Estimated by a model fitted to DFT

formula, space group, case, theory, result
theta-Al₂O₃, -, Ti_{Al}–Sn_{Al} complex, ML-estimated HSE, binding energy (positive if they attract) (Sn_Al(-1) + Ti_Al(-1) → Sn_Al–Ti_Al(-2)) -0.04 eV
tungstenite (WS₂), P6₃/mmc, Lu_{W}–Ag_{W} complex, ML-estimated HSE, binding energy (positive if they attract) (between neutral defects) 0.62 eV
CaF₂, Fm3̄m, Cᵢ–O_{F} complex, ML-estimated HSE, binding energy (positive if they attract) (O_F(-1) + C_i(0) → O_F–C_i(-1)) 0.68 eV
bixbyite In2O3, Ia-3, B on In's site next to Te on O's site, surrogate HSE, binding energy (positive if they attract) (B_In(0) + Te_O(0) → B_In–Te_O(0)) 1.34 eV
4H-SiC, P6₃mc, Oᵢ–In_{Si} complex, surrogate HSE, binding energy (positive if they attract) (between neutral defects) 0.92 eV
monoclinic Ga₂O₃, -, vanadium in an interstitial position neighboring a substitutional Mo impurity at the Ga site, ML-estimated HSE, binding energy (positive if they attract) (Fermi level at the host's own trapped hole's level) -2.93 eV
InGaZnO₄, P2/m, "Na_{Ga}–Ag_{Zn} complex, long-range-ordered alloy", surrogate HSE, binding energy (positive if they attract) (Ag_Zn(+1) + Na_Ga(0) → Ag_Zn–Na_Ga(+1)) 0.48 eV
cubic gallium(III) arsenide, -, defect pair of Br on the As site and B on the Ga site, ML-predicted HSE, binding energy (positive if they attract) (Fermi level at the conduction band's bottom) 0.25 eV